These notes report only estimates from a machine-learned model of what the named methods would give, not calculations or measurements. Some random noise has been added.

For the dopant segregation energy (best interface site relative to the semiconductor interior, negative if the interface is preferred) of a substitutional N atom at the junction of Zr5Te4 (relaxed from COD 8101423) and Si(110) (remark: an idealized interface), surrogate r2SCAN yields -3.55 eV.
With the surrogate r2SCAN functional, the segregation energy (energy change on moving the dopant from inside the semiconductor to its most stable interface site) for the O_i defect located at the SiGe(110)/VIr3 boundary (remark: an idealized interface) works out to -0.5 eV.
For the segregation energy (dopant energy at the best interface site minus that inside the semiconductor) for one Ag atom in an interstitial position where V (bcc) meets Ge(110) (remark: an idealized interface), the surrogate r2SCAN value is -1.64 eV.
The surrogate r2SCAN segregation energy for Zn at a site normally held by Si at the ScSi/Si(111) interface (remark: an idealized interface) is -1.70 eV.
The surrogate r2SCAN prediction for the dopant segregation energy (best interface site relative to the semiconductor interior, negative if the interface is preferred) of an extra B atom between lattice sites where VN meets Si(110) (remark: an idealized interface) is -3.33 eV.
The segregation energy (negative when the best interface site is more stable than a site inside the semiconductor) for Te at a site normally held by Si in the interfacial region of Er (hcp)/Si(110) (remark: an idealized interface), according to surrogate r2SCAN, is about -3.0 eV.
For the solute segregation energy (energy with the dopant at its preferred interface site less that with it in the semiconductor) for Al on the Si sublattice in the interfacial region of ReSi/Si(111) (remark: an idealized interface), the surrogate r2SCAN value is about -1.4 eV.
The dopant segregation energy that surrogate r2SCAN assigns to an interface between Zr and Si(111) containing an interstitial H atom (remark: an idealized interface) is -2.3 eV.
In the case of an extra Ti atom between lattice sites at the Yb3Si5/SiGe(001) interface (remark: an idealized interface), the interface segregation energy (lowest-energy interface site minus semiconductor bulk site) from surrogate r2SCAN is -0.8 eV.
